## monoclinic CoZnAs₂O₇ (space group P2₁/c), (001) face, from the bulk band edges
ML-HSE06 results
ionization energy: 8.34 eV

## tetragonal Sn₃Sc₄Ca₂S₁₀ (space group I4mm)
ML-PBEsol results
predicted band-gap energy: 0.00 eV

## cubic Pt₃Hf₂Te (space group P4₃32), (110) face
an ML model of the study of adsorption in HSE06+D4 (starting from r2SCAN's structures) results
HSE06+D4 adsorption energy of hydrogen: -0.70 eV

## cubic Ni₃Mn₃C (space group Fd3̄m), (111) face
ML-r2SCAN results
E_vac − E_F: 4.54 eV

## monoclinic AuMg₁₀K₁₂F₃₅ (space group C2)
ML-r2SCAN results
high-frequency relative permittivity: 2.09

## orthorhombic VNb₄B₆ (space group Cmmm), vanadium vacancy (v_V) diffusion, path: the easiest
ML-r2SCAN on a learned potential's paths results
E_m: 3.87 eV

## Sr2PdBON (space group P4/nmm)
ML-r2SCAN+rVV10, from the Fermi surface results
average plasma frequency: 1.89 eV

## melt-quenched amorphous Si₁₈.₃Zr₉.₅B₅.₃Li₂.₁O₆₄.₇
ML-r2SCAN+rVV10 results
remark: a learned potential made the glass
energy of formation ΔE_f: -3.06 eV per atom

## melt-quenched amorphous Sc₂₀.₈Ta₉.₂Te₅.₃O₆₄.₇
an ML model of a learned potential results
density: 5.17 g/cc

## monolayer ZrS2 on Mo(110)
ML-r2SCAN+rVV10 with HSE06 band edges results
remark: this method failed a lab check
φ_Bn: 0.55 eV

## melt-quenched amorphous gallium-germanium-arsenic-selenium-sulfur (14 at.% Ga, 22 at.% Ge, 15 at.% As, 35 at.% Se and 14 at.% S)
ML-r2SCAN+D3 results
remark: a learned potential made the glass
predicted E_gap (excl. tail states): 1.64 eV

## Rb10UV2Cl5F13 (space group P-4m2)
ML-r2SCAN+U and HSE06 results
high-frequency relative permittivity: 2.25

## monoclinic ReTl₃Na₃O₈ (space group C2/m)
ML-r2SCAN results
electron band mass: 0.66 m_e

## amorphous Ga57Hf43 oxide
ML-r2SCAN+rVV10 results
remark: a learned potential made the glass
energy of formation ΔE_f: -2.80 eV per atom

## rhombohedral AlMoP₃O₁₂ (space group R3̄), (011̄2) face
ML-r2SCAN results
surface energy γ: 0.77 J/m^2

## monoclinic SnBeAsP (space group Cc), (221) face
ML-r2SCAN results
surface energy γ: 0.96 J/m^2

## Li3Al3Cd2Te2As4 (space group P21), temperature: 300
ML-r2SCAN results
isotopically pure average lattice thermal conductivity at 300 K (r2SCAN, BTE): 3.7 W m⁻¹ K⁻¹

## La4SiO8 (space group Pnma), interstitial Si, in the growth that favours it most
ML-r2SCAN with HSE06 band edges results
remark: further charges may be stable
defect formation energy with E_F halfway between the VBM and CBM: 1.12 eV

## rhombohedral Ge₂Se₃ (space group R3̄m), (011̄5) face
ML-r2SCAN+rVV10 results
surface energy γ: 0.29 J/m^2

## orthorhombic Pd₅Y₃Si (space group Imma)
ML-r2SCAN results
remark: without LO-TO splitting
ω_max(Γ): 341 cm^-1

## tetragonal BaSO₄ (barium sulfate) (space group I4₁/amd), (310) face
ML-r2SCAN results
surface energy γ: 0.38 J/m^2

## rhombohedral Nb₃HfAs₄ (space group R3̄m), (011̄8) face
ML-r2SCAN results
E_vac − E_F: 4.20 eV

## K3SiPSe7 (space group P-1), C on Se's site
ML-HSE06 results
remark: further charges may be stable
E(0/-) - E_VBM: 1.59 eV

## film of Au₃In on BP (110)
ML-r2SCAN with HSE06 band edges results
remark: this method failed a lab check
φ_Bn: 1.35 eV